Estimates, from a fitted model

ML-estimated mean atomic volume [Å³ per atom]:
Ta2Y2PbO9, 13.2
AlO2Te, 15.1
In2Pt3Rb2, 27
CaCo6As4, 13.8
K3V2PSe11 (Cc), 28
Pt0.1Ni0.9FeMnGa (F-43m), 12.4
LiEr2Si2, 20
Cs2ZnH2C4N4O, 18.6
H6Si5S2O, 16.9
ErF12K3SiZn, 14.4
Ga2Cr5P, 12.9
H2PbC2Se2N2Cl2, 18.7
HoH3C2O5 (I-42d), 10.3
ZrNbSbN3, 13.7
HfMnGe2, 15.9
NaSI2F6, 21